Throughout this document, values are a machine-learned model's estimates of what the named functional would produce, not calculations or measurements. Some random noise has been added.

Question: For an extra carbon atom between lattice sites bound to the Si2V complex in diamond-cubic Ge (Fd-3m), what is the trapping energy (energy released when the neutral cluster binds one more neutral interstitial) in surrogate hybrid DFT (HSE06)? Answer: 5.1 eV.
The surrogate hybrid DFT (HSE06) number for the interstitial trapping energy of an extra nickel atom between lattice sites attached to a complex of one vacancy and four Ga on adjoining lattice sites in diamond-cubic germanium (remark: all defects neutral) is 2.2 eV.
For a dopant-vacancy complex of composition Te3V in diamond cubic Si (Fd-3m) after capturing interstitial chromium, the trapping energy (energy released when the neutral cluster binds one more neutral interstitial) at the surrogate hybrid DFT (HSE06) level of theory is 1.3 eV.
Surrogate hybrid DFT (HSE06) E_bind (> 0 is attractive) for neutral defects for the Cd–Mg complex (Cd_Si–Mg_Si) in zinc-blende GeSi (an ordered alloy): about 0.6 eV.
Applied to the iron–arsenic complex (Fe_{Si}–As_{Ge}) in zinc blende Si0.5Ge0.5 (ordered mixed crystal), surrogate hybrid DFT (HSE06) gives the binding energy (positive if they attract) (between neutral defects) as about 1.7 eV.
The short answer is that the surrogate hybrid DFT (HSE06) interstitial detachment energy (cost of moving the added interstitial far from the cluster, all species neutral) for the defect in diamond-cubic germanium made by adding an extra chromium atom between lattice sites to a vacancy decorated with two Se on adjacent substitutional sites is 2.3 eV.
With exchange and correlation described by surrogate hybrid DFT (HSE06), the binding energy (positive if they attract) (between neutral defects) for zinc at an interstitial site paired with substitutional nitrogen in Si-I is 2.9 eV.
Using surrogate hybrid DFT (HSE06), we find that the pairing energy for neutral defects (positive if bound) for interstitial Al next to interstitial Hf in diamond-cubic Ge (Fd-3m) is about 1.5 eV.
The predicted trapping energy (energy released when the neutral cluster binds one more neutral interstitial) for the defect in Si (silicon) made by adding one carbon atom in an interstitial position to the vacancy-dopant cluster BeV, using surrogate hybrid DFT (HSE06), is about 5.25 eV.
If you need the attachment energy (one extra neutral interstitial joining a neutral cluster, positive if bound) for molybdenum at an interstitial site attached to a cluster of four Ga substituted next to a vacancy in diamond-cubic germanium, surrogate hybrid DFT (HSE06) gives about 2.41 eV.
System: a complex of Be at the Ge position and Na at the Ge position in zinc-blende Si0.5Ge0.5 (long-range-ordered alloy); functional: surrogate hybrid DFT (HSE06); binding energy (neutral pair from neutral constituents, positive if bound): 1.2 eV.
In the case of interstitial Co next to a substitutional Y impurity at the Si site in zinc-blende SiGe (an ordered alloy), the binding energy of the complex for neutral defects (positive means attraction) from surrogate hybrid DFT (HSE06) is 2.13 eV.
System: Ru on Si's site next to interstitial Ta in zinc-blende SiGe (F-43m, an ordered alloy); functional: surrogate hybrid DFT (HSE06); pairing energy (energy released on pairing) for neutral defects: 2.1 eV.
